Surrogate-model predictions

surrogate r2SCAN+rVV10 run on rhombohedral BaGeF6(10-10)/cubic Rb2PtCl6(100) interface finished: work of separation = 0.4 J/m^2
surrogate r2SCAN+rVV10 run on tetragonal YB4(110)/orthorhombic Ru5Si3(010) interface finished: work of separation = 4.1 J/m^2